Approximate values: calculated results with some random noise added.

Entry for germanium replacing silicon in beta-Si3N4 (P6_3/m, hexagonal): approximate HSE metastable (-/2-) level's depth below the conduction band minimum = 1.8 eV.
The value we adopt for the approximate HSE metastable donor ionization energy (+/0) of Al on Hf's site next to S on O's site in monoclinic HfO2 (P21/c) (remark: a level of Al_Hf–S_O may be missing) is 2.7 eV.
The approximate HSE data give the metastable donor ionization energy (+/0) for silicon replacing hafnium next to an oxygen monovacancy in ZrHfO4 (Pc, monoclinic, an ordered alloy) as 1.70 eV.
With approximate HSE, the metastable (2-/3-) level's depth below the conduction band minimum for Ca on Hf's site next to Sn on Hf's site in monoclinic HfO2 (P21/c) is about 0.39 eV.
Evaluating the metastable (2+/+) level's depth below the conduction band minimum for zirconium replacing lanthanum next to a hydrogen interstitial in hexagonal La2O3 (P-3m1, trigonal) with approximate HSE gives about 1.0 eV.
The approximate HSE metastable donor ionization energy (+/0) for Ge on Al's site in wurtzite AlN (P63mc) is about 1.31 eV.
The approximate HSE functional places the metastable (4+/3+) level's depth below the conduction band minimum for a tellurium divacancy in sphalerite ZnTe (remark: v_Te–v_Te can rearrange into a lower defect) at about 1.51 eV.
The predicted metastable donor ionization energy (+/0) for chlorine replacing selenium next to a hydrogen interstitial in cubic ZnSe, using approximate HSE, is 2.37 eV.
We consider interstitial O next to interstitial O in HfO2 (Pca21), for which the approximate HSE metastable (-/2-) level's depth below the conduction band minimum is 4.48 eV.
Going by approximate HSE, the metastable (2+/+) level's depth below the conduction band minimum for Si on La's site next to Zr on La's site in hexagonal La2O3 (P-3m1) should be about 0.99 eV.
[approximate HSE] The metastable donor ionization energy (+/0) for carbon replacing oxygen next to carbon replacing oxygen in monoclinic Ga2O3 is about 1.01 eV.
